Machine-learning estimates for materials that may not exist.

When melt-quenched amorphous (HfO2)0.642(Al2O3)0.145(TiO2)0.145(Nb2O5)0.067 is calculated with ML-r2SCAN+rVV10 (remark: a learned potential made the glass), the formation energy is -3.47 eV atom⁻¹.
We ran ML-r²SCAN on MgInSi in P-1 and found that its estimated VBM–CBM gap is 0.00 eV.
We ran ML-r²SCAN on melt-quenched amorphous Si0.94Zr0.06O0.669N0.887 (remark: a learned potential made the glass) and found that its zero-frequency dielectric constant is 7.37.
We ran ML-r2SCAN+rVV10 on Ca2AsSm5Te8 in P3m1 (remark: 4f levels left out) and found that its estimated VBM–CBM gap is 0.71 eV.
We ran ML-r²SCAN on the a-Al2O3/crystalline Ru3Pd interface (remark: a learned potential made the glass; this method failed a lab check) and found that its EWF is 4.96 eV.
We ran ML-r2SCAN+rVV10 with HSE06 band edges on a magnesium-on-yttrium substitution in K3YU2O9 in P-3m1 (remark: further charges may be stable) and found that its (0/1-) level relative to the valence band maximum is 0.88 eV.
We ran ML-r²SCAN on CuBeSe2 in P-4m2 and found that its G is 22.6 GPa.
When melt-quenched amorphous (ZnO)0.885(Ta2O5)0.042(GeO2)0.052(SiO2)0.021 is calculated with ML-r2SCAN with HSE06's shift (remark: a learned potential made the glass; this method failed a lab check), the estimated Tauc optical gap is 2.84 eV.